Task: estimate the ML-HSE06 result for Mg incorporated on the Cu sublattice in orthorhombic Cu1 Eu1 Lu1 S3 in Cmcm (remark: further charges may be stable).
Answer: transition level above valence band (+1/0) 1.6 eV

Q: What does ML-HSE06 with spin–orbit coupling give for the Al0.9375In0.0625N–Ga0.875Al0.125N heterointerface grown on GaN(10−10) (remark: this method failed a lab check)?
A: The hole barrier from the first layer into the second is -0.5 eV.

Task: estimate the ML-HSE06 result for Sc on Zr's site in Zr2N2Se in P63/mmc (remark: further charges may be stable).
Answer: transition level above valence band (0/-1) 0.0 eV

Q: What does ML-r²SCAN give for amorphous Sr0.46Ga0.27Al0.27O1.27 (remark: a learned potential made the glass)?
A: The estimated gap with tail states is 3.5 eV.